compound, symmetry, functional, result
"I4/mmm SnF4(001) on P63mc ZnO(10-10), fit 3", -, ML-r²SCAN+rVV10 with HSE06 band edges, VBM of SnF4 relative to ZnO -4.46 eV
intermetallic V5Mo4Al (40-1), "C2/m, No. 12", an ML model of the study of adsorption in HSE06 (starting from r²SCAN's structures), E_ad of Cl using HSE06 -2.42 eV